Note: every value here is a machine-learned estimate of the named method's result; none was calculated or measured. Some random noise has been added.

The estimated r²SCAN+rVV10 value of the relaxed work of separation for Ag (111) in contact with Ca-terminated CaSnO3 (010) (orthorhombic perovskite type) across an interface containing silicon at a dose of 1.2e15 cm^-2 (remark: this method failed a lab check: a work of adhesion's change between two substrates) is about 1.5 J m⁻².
The estimated HSE06 hybrid DFT number for the E_bind (energy released on pairing) for neutral defects of Bi on Si's site next to interstitial Li in zinc-blende SiGe (F-43m, an ordered alloy) is -0.02 eV.
For Ca on Si's site next to interstitial O in zinc-blende SiGe (F-43m, an ordered alloy), we find the estimated HSE06 hybrid DFT binding energy (positive if they attract) (between neutral defects) to be about 1.2 eV.
We consider one niobium atom in an interstitial position in the interfacial region of Cr3Ga (relaxed from COD 1524415)/Si (001) (remark: an idealized interface), for which the estimated r2SCAN meta-GGA solute segregation energy (energy with the dopant at its preferred interface site less that with it in the semiconductor) is about -3.1 eV.
In the estimated r2SCAN meta-GGA description of one zinc atom in an interstitial position at the interface of Si (001) with an overlayer of ScAs (remark: an idealized interface), the segregation energy (minimum dopant energy over interface sites minus its energy within the semiconductor) is -1.2 eV.
